compound & symmetry & system & method & remark & result \\
\hline
Cu$_{9}$Ag$_{8}$H$_{36}$Pd$_{22}$Pt$_{2}$ & P-6m2 & - & ML-r2SCAN meta-GGA & - & shear modulus G 39.9 GPa \\
Pd(111) on TiO2(001) (brookite structure) & - & - & ML-r2SCAN+rVV10 with HSE06 band edges & - & Schottky barrier height for electrons 1.07 eV \\
RuGa/InAlAs$_{2}$(110) & - & - & ML-r2SCAN meta-GGA & - & specific interfacial energy 0.79 J m-2 \\
InMoTi$_{6}$ & R-3m & - & ML-r2SCAN meta-GGA & - & bulk modulus 120 GPa \\
SO$_{2}$F$_{2}$ & Fmm2 & - & ML-r2SCAN+rVV10 & - & E$_{form}$ -1.68 eV atom⁻¹ \\
Er/CdZnTe$_{2}$(001) & - & - & ML-r2SCAN meta-GGA & - & specific interfacial energy -1.87 J m-2 \\
Y5In6 & Immm & - & ML-DFT-LDA & - & E$_{form}$ -0.55 eV atom⁻¹ \\
Fe$_{2}$HoGeN(1 1 2) surface & Cmcm & - & ML-RPBE & - & RPBE adsorption energy of N -0.67 eV \\
Cs$_{7}$FeCl$_{12}$ & Pbcn & - & ML-HSE06 hybrid DFT & - & predicted electronic band gap 1.28 eV \\
HgCdS$_{2}$ & P-1 & - & ML-HSE06 hybrid DFT & - & electronic dielectric constant 5.83 \\
Tl$_{5}$Ge(0 1 0) surface & Cmmm & - & ML-r2SCAN meta-GGA & - & surface energy 0.25 J m-2 \\
ZrBaSi$_{2}$O$_{7}$ & C2 & - & ML-DFT (PBEsol) & - & predicted electronic band gap 4.47 eV \\
YMgScAlFe7Co & P21/m & - & ML-r2SCAN meta-GGA & - & intraband plasma frequency 2.81 eV \\
SrAgAsS3 & Cc & - & ML-r2SCAN+rVV10 & - & effective hole mass 1.62 m₀ \\
Bi$_{2}$Pb$_{4}$O$_{9}$ & P-1 & - & ML-r2SCAN meta-GGA & without LO-TO splitting & ω$_{max}$(Γ) 584 cm⁻¹ \\
Sr(111) on NiGe(210) (MnP structure) & - & - & ML-r2SCAN+rVV10 & this method failed a lab check & W$_{sep}$ 2.11 J m-2 \\
amorphous Ge–Sb–Te–Se (10 at.% Ge, 8 at.% Sb, 72 at.% Te and 10 at.% Se) & - & - & ML-HSE06 hybrid DFT & a learned potential made the glass & predicted band gap excluding tail states 1.26 eV \\
Li5Cd2Ga3Ge2Te5S8 & I-4 & (100) surface & an ML model of the study of adsorption in HSE06+D4 (starting from r2SCAN's structures) & - & E$_{ads}$ of OH (HSE06+D4) 0.25 eV \\
orthorhombic FeAl$_{3}$Si$_{2}$(100)/cubic BaF$_{2}$(111) interface, coincidence cell 2 & - & - & ML-r2SCAN+rVV10 & this method failed a lab check & W$_{sep}$ 0.80 J m-2 \\
Cmcm NiB(110) on Im-3m Ta(100) & - & - & ML-r2SCAN+rVV10 & this method failed a lab check & W$_{sep}$ 5.02 J m-2 \\
(Y,Ta)O$_{x}$-inserted amorphous SiO$_{2}$/HfO$_{2}$ (inserted cations: 75% Y, 25% Ta) & - & - & ML-r2SCAN meta-GGA & a learned potential made the glass; this method failed a lab check; the HfO2 is largely crystalline & ΔV$_{T}$ -0.284 V \\
Cu$_{4}$MgGe$_{2}$ & R-3m & - & ML-r2SCAN meta-GGA & - & E$_{form}$ -0.02 eV atom⁻¹ \\
VMoC & P4/nmm & - & ML-r2SCAN, quasi-harmonic to first order & - & r2SCAN-calculated average linear thermal expansivity at T = 300 K 5.6 10⁻⁶/K \\
Sn$_{2}$Sc & Cmce & one scandium and one tin atom with their lattice sites swapped, charge: 0 & ML-r2SCAN meta-GGA & - & formation energy of a close antisite pair 1.88 eV \\